CoNi2OsIr2Pt4 (P4mm); ML-r²SCAN; shear modulus: 135 GPa
amorphous Si82Ti10La8 oxide; ML-r²SCAN (remark: a learned potential made the glass); formation energy: -3.0 eV/atom
In0.625Ga0.375As0.8125P0.1875–In0.1875Ga0.8125P0.6875Sb0.3125 heterointerface, strained to GaAs (001); ML-HSE06 + SOC (remark: this method failed a lab check); hole barrier from the first layer into the second: -0.1 eV
NaV3In8As2C3 (P-6m2, No. 187); ML-r²SCAN; bulk modulus: 65 GPa
ikaite (CaCO3·6H2O); ML-r2SCAN+rVV10, quasi-harmonic to first order; mean linear thermal expansion at 300 K by r2SCAN: 19 10⁻⁶/K
bcc indium metal, dilute-limit Al incorporation; ML-r²SCAN; heat of solution from its element: 0.5 eV
TmOI(001)/SrS2(100); ML-r2SCAN+rVV10 with HSE06 band edges (remark: 4f levels left out); valence offset (film less substrate): -2.3 eV
WB/AlGaAs2(001); ML-r²SCAN; interface energy: 2.0 J/m²
film of Ta(110) on CoAl2O4(110); ML-r2SCAN+rVV10 with HSE06 band edges (remark: this method failed a lab check); electron barrier: 2.5 eV
interface between Al(001) and Sr-ended orthorhombic perovskite-structured SrZrO3(010); ML-r2SCAN+rVV10 (remark: this method failed a lab check); work of separation: 1.1 J/m²
MgPtAu2S4 (P2/m); ML-HSE; electronic permittivity: 8
NbCo2Ge3Ir2 (Pmmn, No. 59); ML-r²SCAN; formation energy: -0.3 eV/atom
Sc5VMo2O16 (Pca21, No. 29), temperature: 300; ML-r²SCAN; mean lattice thermal conductivity with one isotope of each element at 300 K by the Boltzmann equation in r2SCAN: 2.2 W/(m K)
interface between Pb3Mo and a-HfSiO4; ML-r²SCAN (remark: a learned potential made the glass); unrelaxed work of separation: 0.2 J/m²
amorphous Si38Sr38Ta24 oxide; ML-r²SCAN (remark: a learned potential made the glass); predicted gap with tail states: 4.1 eV
Sr3Mn4O12 (I4/mcm, No. 140); ML-r2SCAN+U; bulk modulus: 155 GPa